TlSb (F-43m), (110) surface
functional: an ML model of the study of adsorption in HSE06 (starting from r2SCAN+rVV10's structures)
adsorption energy of S by HSE06: 0.29 eV

(110)-oriented tetragonal Pd2IrSr6 surface (P4/nmm, no. 129)
functional: ML-RPBE
adsorption energy of CH3 by RPBE: 0.49 eV

(010)-oriented monoclinic Bi2Ir3Ta3 surface (P21/c, no. 14)
functional: ML-RPBE
adsorption energy of S by RPBE: -0.30 eV

(021)-oriented orthorhombic Cu3Nb surface (Pmmn, no. 59)
functional: ML-RPBE
adsorption energy of N by RPBE: -1.13 eV

(100)-oriented cubic W4TiZr surface (F-43m, no. 216)
functional: an ML model of the study of adsorption in HSE06 (starting from r2SCAN's structures)
adsorption energy of H by HSE06: -1.19 eV

(331)-oriented cubic BeCoZn2 surface (Fm-3m, no. 225)
functional: ML-RPBE
adsorption energy of OH by RPBE: -0.67 eV

(0001)-oriented trigonal Sn2HgCaN2 surface (P-3m1, no. 164)
functional: an ML model of the study of adsorption in HSE06+D4 (starting from r2SCAN's structures)
adsorption energy of O by HSE06+D4: 1.66 eV

(112)-oriented tetragonal Ni2PrAs2 surface (P4/nmm, no. 129)
functional: ML-RPBE
adsorption energy of O by RPBE: 0.02 eV

(100)-oriented orthorhombic HfTe surface (Pnma, no. 62)
functional: an ML model of the study of adsorption in HSE06+D4 (starting from r2SCAN's structures)
adsorption energy of S by HSE06+D4: -3.24 eV

(010)-oriented monoclinic PdMn5S8 surface (C2/m, no. 12)
functional: ML-RPBE
adsorption energy of CO by RPBE: -0.50 eV

(21-30)-oriented hexagonal Pt3FeO8 surface (P63mc, no. 186)
functional: ML-r²SCAN
adsorption energy of NH3 by r2SCAN: -1.95 eV

Ba3S (Pm-3n), (110) surface
functional: ML-RPBE
adsorption energy of CH3 by RPBE: 0.38 eV

(11-1)-oriented monoclinic Cd8Sc5 surface (C2/m, no. 12)
functional: ML-r²SCAN
adsorption energy of H by r2SCAN: -0.79 eV

(101)-oriented orthorhombic Be4ClN surface (Imma, no. 74)
functional: an ML model of the study of adsorption in HSE06 (starting from r2SCAN's structures)
adsorption energy of F by HSE06: -1.51 eV

(10-10)-oriented trigonal RuY3S2 surface (P-3m1, no. 164)
functional: ML-RPBE
adsorption energy of C by RPBE: 2.23 eV

(001)-oriented tetragonal CuCoHf2Ge2 surface (P-4m2, no. 115)
functional: ML-RPBE
adsorption energy of OH by RPBE: -1.53 eV